Values estimated by a neural network for known or invented materials (not calculations):

Task: estimate the ML-r²SCAN+rVV10 result for the Ba(110)–AlN(11$\bar{2}$0) interface (remark: this method failed a lab check).
Answer: θ$_{c}$ 6 °